Machine-learning estimates, not calculations

Calculations on the potassium–scandium complex (K_Hf–Sc_Hf) in ferroelectric orthorhombic HfO₂ with estimated hybrid DFT (HSE06) (remark: shallow levels aren't counted) yield a (2-/4-) charge transition level above the VBM of 2.05 eV. Calculations on the beryllium–carbon complex (Be_Al–C_Al) in θ-Al₂O₃ with estimated hybrid DFT (HSE06) yield a binding energy (positive = bound) for Be_Al¹⁻ + C_Al¹⁺ -> (Be_Al-C_Al)⁰ of 0.78 eV. With ML-predicted hybrid DFT (HSE06), we obtain for the fluorine–iron complex (Fᵢ–Feᵢ) in wurtzite GaN in P6₃mc (remark: shallow levels aren't counted) a (0/1-) charge transition level above the VBM of 3.17 eV. Calculations on the calcium–nitrogen complex (Ca_C–N_C) in 4H-SiC with estimated hybrid DFT (HSE06) yield a binding energy (positive = bound) for Ca_C¹⁻ + N_C¹⁺ -> (Ca_C-N_C)⁰ of 1.11 eV. With ML-predicted hybrid DFT (HSE06), we obtain for C on N's site next to Sn on Al's site in wurtzite AlN in P63mc (remark: shallow levels aren't counted) a (0/2-) charge transition level above the VBM of 5.26 eV. Calculations on the gallium–gallium complex (Ga_O–Ga_Zr) in baddeleyite (ZrO₂) with ML-predicted hybrid DFT (HSE06) yield a binding energy (positive = bound) for Ga_O³⁺ + Ga_Zr¹⁻ -> (Ga_O-Ga_Zr)²⁺ of 2.47 eV. Calculations on the barium–silicon complex (Ba_Si–Siᵢ) in diamond cubic Si in Fd-3m with ML-predicted hybrid DFT (HSE06) (remark: shallow levels aren't counted) yield a (2+/1+) charge transition level below the CBM of 0.67 eV.